Within ML-r2SCAN and r2SCAN+rVV10, triclinic cesium lithium neptunium sulfide Cs$_2$LiNp$_3$S$_8$ in #1 is found to have an ε$_{inf}$ of 6.38. tetragonal Ag$_2$TiBr$_2$Cl$_4$ in #139 was studied in ML-r2SCAN+rVV10, where its effective hole mass equals 1.23 m_e.